Surrogate-model predictions

Pm-3m TbHg(110) on R-3m Sr2NBr(10-11) | ML-estimated r2SCAN+rVV10 (remark: this method failed a lab check: work of separation) | work of separation 1.02 J m-2
film of TaB₂(0001) [P6/mmm] on GaAs(110) [F4̄3m] | ML-estimated r2SCAN+rVV10 (remark: this method failed a lab check: work of separation) | work of separation 2.85 J m-2
film of La₂O₃(0001) [P3̄m1] on BAs(111)B [F4̄3m] | ML-estimated r2SCAN+rVV10 | work of separation 1.35 J m-2
film of PdGa(100) [P2₁3] on TaAs₂(101̄) [C2/m] | ML-estimated r2SCAN+rVV10 | work of separation 1.46 J m-2
film of Hf₂Ge(101) [I4/mcm] on CdS(101̄0) [P6₃mc] | ML-estimated r2SCAN+rVV10 (remark: this method failed a lab check: work of separation) | work of separation 1.58 J m-2
P63/mmc Ti2GaC(0001) on P-31c Ti6O(0001) | ML-estimated r2SCAN+rVV10 | work of separation 4.64 J m-2
film of CuS₂(100) [Pa3̄] on SrHfO₃(101) [Pnma] | ML-estimated r2SCAN+rVV10 (remark: this method failed a lab check: work of separation) | work of separation 0.79 J m-2
film of Re(0001) [P6₃/mmc] on NdGa₂(0001) [P6/mmm] | ML-estimated r2SCAN+rVV10 | work of separation 3.62 J m-2
Pm-3m NbO(100) on I-42m Cu2CdSiTe4(001) | ML-estimated r2SCAN+rVV10 (remark: this method failed a lab check: work of separation) | work of separation 2.54 J m-2
film of ZnGeP₂(110) [I4̄2d] on Sc₂S₃(001) [Fddd] | ML-estimated r2SCAN+rVV10 | work of separation 1.18 J m-2
film of TiTe₂(0001) [P3̄m1] on RbTmO₂(101̄1) [R3̄m] | ML-estimated r2SCAN+rVV10 (remark: this method failed a lab check: work of separation) | work of separation 0.33 J m-2
La(111) coating on NiSi₂(110) (fluorite type) | ML-estimated r2SCAN+rVV10 (remark: this method has passed no lab check, and failed one on pairs that react) | work of separation 2.78 J m-2
film of CoGa₃(100) [P4₂/mnm] on AgScO₂(011̄2) [R3̄m] | ML-estimated r2SCAN+rVV10 (remark: this method failed a lab check: work of separation) | work of separation 1.25 J m-2
Pm-3m VRh3(100) on Pm-3m TiRe(100) | ML-estimated r2SCAN+rVV10 | work of separation 5.87 J m-2
film of CuAl(001) [C2/m] on V₃Si(110) [Pm3̄n] | ML-estimated r2SCAN+rVV10 | work of separation 4.05 J m-2
film of FePt(101) [P4/mmm] on Ru(101̄0) [P6₃/mmc] | ML-estimated r2SCAN+rVV10 | work of separation 4.15 J m-2
film of YbIn(110) [Pm3̄m] on Cu(100) [Fm3̄m] | ML-estimated r2SCAN+rVV10 | work of separation 2.84 J m-2
film of CuSe₂(010) [Pnnm] on TiN(100) [Fm3̄m] | ML-estimated r2SCAN+rVV10 | work of separation 1.01 J m-2
Pm-3m HoRh(111) on P6/mmm NbAu2(10-10) | ML-estimated r2SCAN+rVV10 | work of separation 4.11 J m-2
film of Ir₂Si(001) [Pnma] on CaSnO₃(101̄4) [R3̄] | ML-estimated r2SCAN+rVV10 (remark: this method failed a lab check: work of separation) | work of separation 1.92 J m-2
Cmcm VB(010) on P-3m1 SrZn2As2(10-11) | ML-estimated r2SCAN+rVV10 (remark: this method failed a lab check: work of separation) | work of separation 2.15 J m-2
film of MnIr(112) [P4/mmm] on CoSn(202̄1) [P6/mmm] | ML-estimated r2SCAN+rVV10 | work of separation 3.39 J m-2
film of Pa(110) [I4/mmm] on AuBr(001) [P4₂/ncm] | ML-estimated r2SCAN+rVV10 (remark: this method failed a lab check: work of separation) | work of separation 2.84 J m-2
P63/mmc Ti2GaC(0001) on I-42d ZnGeP2(101) | ML-estimated r2SCAN+rVV10 (remark: this method failed a lab check: work of separation) | work of separation 3.3 J m-2
film of ZrNi₃(0001) [P6₃/mmc] on FePd(101) [P4/mmm] | ML-estimated r2SCAN+rVV10 | work of separation 4 J m-2
film of TaS₂(0001) [P6₃/mmc] on CuAu(110) [P4/mmm] | ML-estimated r2SCAN+rVV10 | work of separation 1.22 J m-2
Fm-3m Co(100) on P63/mmc GaS(0001) | ML-estimated r2SCAN+rVV10 (remark: this method failed a lab check: work of separation) | work of separation 0.93 J m-2
K(110) coating on HfN(110) (rock salt type) | ML-estimated r2SCAN+rVV10 (remark: this method has passed no lab check, and failed one on pairs that react) | work of separation 1.26 J m-2
film of NbO(100) [Pm3̄m] on InP(110) [F4̄3m] | ML-estimated r2SCAN+rVV10 (remark: this method failed a lab check: work of separation) | work of separation 2.54 J m-2
film of Nb(111) [Im3̄m] on Mo₂GaC(0001) [P6₃/mmc] | ML-estimated r2SCAN+rVV10 | work of separation 4.76 J m-2
film of Mo₅Si₃(110) [I4/mcm] on V₃Ge(110) [Pm3̄n] | ML-estimated r2SCAN+rVV10 | work of separation 5.69 J m-2
Pm-3m CoGa(110) on Fm-3m Rb2PtCl6(110) | ML-estimated r2SCAN+rVV10 (remark: this method failed a lab check: work of separation) | work of separation 0.52 J m-2